# A fitted model's guesses for possibly hypothetical materials

With ML-r2SCAN+rVV10 with HSE06 band edges, we obtain for trigonal Hf2N2S (01-11)/cubic InSb (110) a valence band offset ΔE_v (positive if lower in InSb) of -0.97 eV.

Calculations on the (10-14) surface of Ge5Te6 (R-3m) with ML-RPBE yield an oxygen adsorption energy calculated with the RPBE functional of 0.95 eV.

Calculations on HgxZn1−xS (x = 0.375)/AlxGa1−xAs (x = 0.9375), pseudomorphic on GaAs(001) with ML-HSE06+SOC (remark: this method failed a lab check) yield a valence band offset ΔE_v (positive if lower in Al0.9375Ga0.0625As) of -0.66 eV.

With ML-r2SCAN with HSE06 band edges, we obtain for Ta2Si on In2AsP(110) (remark: this method failed a lab check) an n-type SBH of -0.11 eV.

Calculations on V3HO (No. 221) with ML-r²SCAN (remark: without LO-TO splitting) yield a highest-frequency Γ mode without LO–TO splitting of 935 cm-1.

With ML-r2SCAN+rVV10, we obtain for orthorhombic Ir2Si (010) on orthorhombic InGaN2 (010) [wurtzite (10-10)] (remark: this method failed a lab check) a work of separation per unit area of 2.85 J m-2.

Calculations on Ca2Si5N8 (No. 9) with ML-r2SCAN, without spin-orbit coupling, over all directions yield an effective mass of electrons of 0.59 m_e.

With ML-r²SCAN, we obtain for Pt3ZnO6 (No. 65) an effective mass of electrons of 2.27 m_e.

Calculations on Pt13Pd2Ni4Zn (No. 216) with ML-r²SCAN yield an estimated electronic band gap of 0.00 eV.

With ML-r²SCAN, we obtain for NaAlSi2N4 (No. 60) an ε_inf of 3.98.

Calculations on the HfNI homobilayer with ML-r2SCAN+rVV10 (remark: this method failed a lab check) yield a separation energy per unit area of 0.277 J m-2.

Calculations on SrSHCl (No. 12) with ML-r2SCAN+rVV10 yield an estimated electronic band gap of 4.47 eV.